Surrogate-model predictions

the Cu2ZnGeS4 (110)/KBr (110) interface was studied in ML-r²SCAN+rVV10, where its ideal work of separation (W_sep) equals 0.4 J/m2. Within ML-r²SCAN+rVV10, the Bi4Se3 (0001)/TbHg (110) interface is found to have an ideal work of separation (W_sep) of 1.9 J/m2. the IrSi (011)/HfSi (001) interface was studied in ML-r²SCAN+rVV10, where its ideal work of separation (W_sep) equals 2.8 J/m2. the Pt (001)/NbB (010) interface was studied in ML-r²SCAN+rVV10 (remark: this method has passed no lab check, and failed one on pairs that react), where its separation work equals 5.6 J/m2. the Cu6Sn5 (100)/Nb3Al2C (110) interface was studied in ML-r²SCAN+rVV10, where its ideal work of separation (W_sep) equals 2.9 J/m2. the SrPd5 (11-21)/Ca2Ge (001) interface was studied in ML-r²SCAN+rVV10 (remark: this method failed a lab check: work of separation), where its ideal work of separation (W_sep) equals 2.3 J/m2. Within ML-r²SCAN+rVV10, the CuInS2 (110)/SrNb2O6 (010) interface is found to have an ideal work of separation (W_sep) of 0.5 J/m2. the Ni2B (110)/TiSi (001) interface was studied in ML-r²SCAN+rVV10, where its ideal work of separation (W_sep) equals 3.8 J/m2. Within ML-r²SCAN+rVV10, the SrRuO3 (010)/SrHg (100) interface is found to have an ideal work of separation (W_sep) of 4.2 J/m2. Within ML-r²SCAN+rVV10, the Zn (0001)/MoO2 (010) interface (remark: this method has passed no lab check, and failed one on pairs that react) is found to have a separation work of 0.7 J/m2. Within ML-r²SCAN+rVV10, the Rb2PtCl6 (110)/SnO2 (110) interface is found to have an ideal work of separation (W_sep) of 0.4 J/m2. Within ML-r²SCAN+rVV10, the TiAl3 (101)/ThS2 (011) interface (remark: this method failed a lab check: work of separation) is found to have an ideal work of separation (W_sep) of 1.7 J/m2. Within ML-r²SCAN+rVV10, the Ga (001)/TiB2 (0001) interface is found to have an ideal work of separation (W_sep) of 3.9 J/m2. Within ML-r²SCAN+rVV10, the InGaAs2 (100) [zincblende (110)]/HgI2 (001) interface is found to have an ideal work of separation (W_sep) of 0.2 J/m2. Within ML-r²SCAN+rVV10, the PbF4 (001)/K2PtCl4 (001) interface is found to have an ideal work of separation (W_sep) of 0.4 J/m2. Within ML-r²SCAN+rVV10, the Nb5B6 (010)/SnO2 (110) interface (remark: this method failed a lab check: work of separation) is found to have an ideal work of separation (W_sep) of 3.4 J/m2. the YZn (110)/rhombohedral GeTe (11-20) interface was studied in ML-r²SCAN+rVV10 (remark: this method failed a lab check: work of separation), where its ideal work of separation (W_sep) equals 1.9 J/m2. Within ML-r²SCAN+rVV10, the YMg (110)/Sc2S3 (001) interface (remark: this method failed a lab check: work of separation) is found to have an ideal work of separation (W_sep) of 1.7 J/m2. the BaGeF6 (01-12)/SrCl2 (110) interface was studied in ML-r²SCAN+rVV10, where its ideal work of separation (W_sep) equals 0.6 J/m2. Within ML-r²SCAN+rVV10, the YRh2 (100)/CaTiO3 (010) interface (remark: this method failed a lab check: work of separation) is found to have an ideal work of separation (W_sep) of 2.2 J/m2. Within ML-r²SCAN+rVV10, the Ta5N6 (0001)/CdTe (110) interface (remark: this method failed a lab check: work of separation) is found to have an ideal work of separation (W_sep) of 1.5 J/m2. Within ML-r²SCAN+rVV10, the Co2MnGa (110)/Pt5Se4 (001) interface is found to have an ideal work of separation (W_sep) of 2.2 J/m2. the V (110)/ZrSi2 (001) interface was studied in ML-r²SCAN+rVV10 (remark: this method has passed no lab check, and failed one on pairs that react), where its separation work equals 3.9 J/m2. Fd-3m ZnGa2O4(100) on Pbcn Rh2S3(100) was studied in ML-r²SCAN+rVV10, where its ideal work of separation (W_sep) equals 1.4 J/m2. Within ML-r²SCAN+rVV10, the Hf3Ge2 (100)/OsAl2 (001) interface (remark: this method failed a lab check: work of separation) is found to have an ideal work of separation (W_sep) of 3.2 J/m2. Pm-3m Ti3InN(111) on Pm-3m HoMg(110) was studied in ML-r²SCAN+rVV10, where its ideal work of separation (W_sep) equals 2.7 J/m2. the Cr5B3 (101)/Cu2WS4 (001) interface was studied in ML-r²SCAN+rVV10 (remark: this method failed a lab check: work of separation), where its ideal work of separation (W_sep) equals 2 J/m2. P63/mmc Lu(10-10) on P-62m Pd2Si(11-21) was studied in ML-r²SCAN+rVV10, where its ideal work of separation (W_sep) equals 3.6 J/m2. the BaPd (010)/Ta2Se3 (10-1) interface was studied in ML-r²SCAN+rVV10, where its ideal work of separation (W_sep) equals 1 J/m2. the Ti2AlC (0001)/MgO2H2 (0001) interface was studied in ML-r²SCAN+rVV10 (remark: this method failed a lab check: work of separation), where its ideal work of separation (W_sep) equals 0.9 J/m2. Within ML-r²SCAN+rVV10, the TlInSe2 (100)/Ag2BaSnS4 (100) interface is found to have an ideal work of separation (W_sep) of 0.7 J/m2. P-31m Ta2N(0001) on Pnma Cr3C(010) was studied in ML-r²SCAN+rVV10, where its ideal work of separation (W_sep) equals 6.5 J/m2.